Machine-learning estimates, not calculations

With surrogate r2SCAN+rVV10, we obtain for P4/nmm LaOF(100) on I-42d ZnSnAs2(110) a work of separation of 1.19 J m⁻².
With surrogate r2SCAN+rVV10, we obtain for Nb2C(100) on top of rhombohedral Ga2O3(10-11) (remark: this method failed a lab check: work of separation) a work of separation of 3.12 J m⁻².
Calculations on Nb3Te4(10-10) on top of YB12(100) with surrogate r2SCAN+rVV10 yield a work of separation of 1.72 J m⁻².
With surrogate r2SCAN+rVV10, we obtain for Sr4As2O(001) on top of Ca3SnO(100) a work of separation of 0.82 J m⁻².
Calculations on I-42m V3S(101) on Im-3m W(110) with surrogate r2SCAN+rVV10 yield a work of separation of 4.57 J m⁻².
With surrogate r2SCAN+rVV10, we obtain for TiAl(101) on MnP-type IrSi(011) (remark: this method has passed no lab check, and failed one on pairs that react) a work of separation of 3.44 J m⁻².
Calculations on LaMg(100) on top of Cu3Au(100) with surrogate r2SCAN+rVV10 yield a work of separation of 2.48 J m⁻².
Calculations on R-3m As(0001) on P4/mbm RbAlF4(100) with surrogate r2SCAN+rVV10 (remark: this method failed a lab check: work of separation) yield a work of separation of 0.21 J m⁻².